Sr3Ce2HfN6 in R-3, lanthanum incorporated on the strontium sublattice / ML-HSE06 (remark: further charges may be stable) / (0/1+) charge transition level above the VBM 1.87 eV
lutetium tantalate in P2/c, lutetium monovacancy / ML-r2SCAN with HSE06 band edges (remark: further charges may be stable) / (0/1+) charge transition level above the VBM 1.02 eV
CsPaAs2 in R-3m, hydrogen interstitial / ML-r2SCAN with HSE06 band edges (remark: further charges may be stable) / (0/1+) charge transition level above the VBM 1.02 eV
tin(II) phosphate in P21/c, tin monovacancy / ML-HSE06 (remark: further charges may be stable) / (0/1+) charge transition level above the VBM 0.67 eV
Ba2CaAl2P4 in C2/m, beryllium incorporated on the barium sublattice / ML-r2SCAN+rVV10 with HSE06 band edges (remark: further charges may be stable) / (0/1+) charge transition level above the VBM 0.09 eV
LaCuS2 in P21/c, Zr on La's site / ML-HSE06 (remark: further charges may be stable) / (0/1+) charge transition level above the VBM 1.72 eV
Cu2BeSnSe4 in I-4, strontium incorporated on the tin sublattice / ML-HSE06 (remark: further charges may be stable) / (0/1+) charge transition level above the VBM 0.08 eV
SrZr4(AsO4)6 in R-3, bromine incorporated on the oxygen sublattice / ML-DD-RSH-CAM (remark: further charges may be stable) / (0/1+) charge transition level above the VBM 5.46 eV
Ag2SnTe2S in Cmc21, hydrogen interstitial / ML-HSE06 (remark: further charges may be stable) / (0/1+) charge transition level above the VBM 0.50 eV
Cd2ZnTe2Se in Cmc21, indium incorporated on the cadmium sublattice / ML-DD-RSH-CAM (remark: further charges may be stable) / (0/1+) charge transition level above the VBM 2.12 eV
GaAl3As4 in P-43m, Te on As's site / ML-r2SCAN with HSE06 band edges (remark: further charges may be stable) / (0/1+) charge transition level above the VBM 1.90 eV
Ga4GeO8 in C2/m, interstitial Ge / ML-r2SCAN with HSE06 band edges (remark: further charges may be stable) / (0/1+) charge transition level above the VBM 3.85 eV
TbBi2O4Br in P4/mmm, bismuth on the terbium site / ML-r2SCAN with HSE06 band edges (remark: further charges may be stable; 4f levels left out) / (0/1+) charge transition level above the VBM 0.54 eV
MgIn2Te4 in P4/nbm, interstitial Te / ML-r2SCAN+rVV10 with HSE06 band edges (remark: further charges may be stable) / (0/1+) charge transition level above the VBM 0.60 eV
Sr5Ga6O14 in P21/c, lithium incorporated on the strontium sublattice / ML-HSE06 (remark: further charges may be stable) / (0/1+) charge transition level above the VBM 0.47 eV
tungsten trioxide in P21/c, fluorine incorporated on the oxygen sublattice / ML-r2SCAN with HSE06 band edges (remark: further charges may be stable) / (0/1+) charge transition level above the VBM 2.97 eV
NaYb2F7 in P-1, hydrogen interstitial / ML-DD-RSH-CAM (remark: further charges may be stable) / (0/1+) charge transition level above the VBM 6.48 eV
SnGe3O8 in Immm, Sb on Ge's site / ML-HSE06 (remark: further charges may be stable) / (0/1+) charge transition level above the VBM 3.31 eV
SrYF5 in C2/c, S on F's site / ML-HSE06 (remark: further charges may be stable) / (0/1+) charge transition level above the VBM 3.85 eV
CsKNaScP2 in C2, Ba on Cs's site / ML-r2SCAN+rVV10 with HSE06 band edges (remark: further charges may be stable) / (0/1+) charge transition level above the VBM 1.98 eV
aluminum monoxycarbide in P-4m2, aluminum monovacancy / ML-HSE06 (remark: further charges may be stable) / (0/1+) charge transition level above the VBM 1.01 eV
ordered In1.5Ga0.5O3 in R-3, bismuth incorporated on the indium sublattice / ML-r2SCAN with HSE06 band edges (remark: further charges may be stable) / (0/1+) charge transition level above the VBM 1.57 eV
dicalcium stannide in Pnma, antimony incorporated on the tin sublattice / ML-r2SCAN with HSE06 band edges (remark: further charges may be stable) / (0/1+) charge transition level above the VBM 0.39 eV
Li6Ho(LaO3)3 in P21/c, Ho on Li's site / ML-r2SCAN with HSE06 band edges (remark: further charges may be stable; 4f levels left out) / (0/1+) charge transition level above the VBM 4.72 eV